Neural-network predictions (not first-principles results)

Crystal; Functional; Remark; Result
Fddd RuAl2(001) on Amm2 KNbO3(010); ML-r2SCAN+rVV10 with HSE06 band edges; -; VBM of RuAl2 relative to KNbO3 3.48 eV
film of cubic GaSb(110) on cubic GaP(100); ML-r2SCAN+rVV10 with HSE06 band edges; -; VBM of GaSb relative to GaP 0.84 eV
film of rhombohedral MgCN2(01-12) on trigonal Ag2BaS2(0001); ML-r2SCAN+rVV10 with HSE06 band edges; -; VBM of MgCN2 relative to Ag2BaS2 -0.97 eV
film of B1 LiF(100) on monoclinic ScAl3N4(010) [wurtzite (11-20)]; ML-r2SCAN+rVV10 with HSE06 band edges; -; VBM of LiF relative to ScAl3N4 -4.53 eV
film of cubic CdS(110) on trigonal SnSe2(0001); ML-r2SCAN+rVV10 with HSE06 band edges; -; VBM of CdS relative to SnSe2 0.01 eV
film of α-Ge3N4(10-10) on orthorhombic CaSnO3(010); ML-r2SCAN+rVV10 with HSE06 band edges; -; VBM of Ge3N4 relative to CaSnO3 1.39 eV
film of rhombohedral MgAl2Se4(0001) on rhombohedral NaErS2(0001); ML-r2SCAN+rVV10 with HSE06 band edges; 4f levels left out; VBM of MgAl2Se4 relative to NaErS2 -1.20 eV
Fm-3m Li2Se(111) on Pnma YCuS2(001), fit 3; ML-r2SCAN+rVV10 with HSE06 band edges; -; VBM of Li2Se relative to YCuS2 0.54 eV
film of cubic RbBr(110) on cubic InP(110); ML-r2SCAN+rVV10 with HSE06 band edges; -; VBM of RbBr relative to InP -2.43 eV
film of monoclinic Al2O3(100) on cubic K2O(111); ML-r2SCAN+rVV10 with HSE06 band edges; -; VBM of Al2O3 relative to K2O -4.47 eV
film of trigonal SrMg2N2(0001) on trigonal CuScS2(11-20); ML-r2SCAN+rVV10 with HSE06 band edges; -; VBM of SrMg2N2 relative to CuScS2 -0.43 eV
R-3m Al4C3(0001) on P42/mnm TiO2(100); ML-r2SCAN+rVV10 with HSE06 band edges; -; VBM of Al4C3 relative to TiO2 2.60 eV
P3121 BeF2(01-11) on P42/nmc Zn3P2(001); ML-r2SCAN+rVV10 with HSE06 band edges; -; VBM of BeF2 relative to Zn3P2 -7.25 eV
film of B3 AlSb(110) on hexagonal MoS2(0001), fit 2; ML-r2SCAN+rVV10 with HSE06 band edges; -; VBM of AlSb relative to MoS2 0.52 eV
film of tetragonal Si3Ge(112) [diamond structure (110)] on orthorhombic Sb2Se3(100); ML-r2SCAN+rVV10 with HSE06 band edges; -; VBM of Si3Ge relative to Sb2Se3 0.59 eV
film of orthorhombic MgTi2O5(001) on cubic MgAl2O4(110); ML-r2SCAN+rVV10 with HSE06 band edges; -; VBM of MgTi2O5 relative to MgAl2O4 0.09 eV